| Crystal | Symmetry | Case | Functional | Remark | Result |
|---|---|---|---|---|---|
| amorphous SiO2/HfO2 with an oxide layer of Gd, at 10.9×10¹⁴ cations/cm² | - | - | ML-r2SCAN meta-GGA | a learned potential made the glass; this method failed a lab check; the HfO2 is largely crystalline | ΔVth -0.446 V |
| Zr₃Au/amorphous ZrO₂ | - | - | ML-r2SCAN meta-GGA | a learned potential made the glass; this method failed a lab check | metal gate effective work function 3.72 eV |
| ZnO(0001̄) with a FeB₄ overlayer | - | - | ML-r2SCAN with HSE06 band edges | this method failed a lab check | n-type barrier height -0.27 eV |
| Be2Al5Ge2As9 | C2 | - | ML-r2SCAN meta-GGA | - | incompressibility 75 GPa |
| MgPd₂SnGa | P2₁/m, No. 11 | - | ML-r2SCAN meta-GGA | - | predicted band gap 0.00 eV |
| H₅I₃Br₂O₁₀ | P2₁2₁2₁, No. 19 | (101) facet | ML-r2SCAN meta-GGA | - | ionisation energy 7.04 eV |
| InGaP₂(110) with a CaAg overlayer | - | - | ML-r2SCAN with HSE06 band edges | this method failed a lab check | n-type barrier height 0.66 eV |
| two-layer POI₂ slab | - | - | ML-r2SCAN+rVV10 | this method failed a lab check | work of separation 0.188 J/m² |
| Ca₄La₄Al₃In₂Ga₃ | P3̄, No. 147 | - | ML-r2SCAN meta-GGA | - | formation enthalpy -0.50 eV/atom |
| Rb₃SmSb₂ | Cmce, No. 64 | at 300 K | ML-r2SCAN+rVV10 | - | monoisotopic lattice thermal conductivity 0.46 W/m-K |
| Ta₅VGaHgRu₅ | P4mm, No. 99 | - | ML-r2SCAN meta-GGA | - | shear modulus 81 GPa |
| KPt₂In₂ | I4/mmm, No. 139 | - | ML-r2SCAN+rVV10 | - | shear modulus 20.1 GPa |
| WC(101̄1) [P6̄m2]/ZnSe(110) [F4̄3m] junction | - | - | ML-r2SCAN+rVV10 | this method failed a lab check | work of separation 1.82 J/m² |
| Co₄Zn₅ | I4/mmm, No. 139 | (105) facet | ML-r2SCAN+rVV10 | - | E_vac − EF 4.62 eV |
| HgBiO₄ | I4₁/a, No. 88 | - | ML-r2SCAN meta-GGA | without LO-TO splitting | highest-frequency Γ mode without LO–TO splitting 637 cm^-1 |
| Y2Zn3Ge | Pmm2 | (120) surface | ML-DFT (PBEsol) | - | E_vac − EF 3.77 eV |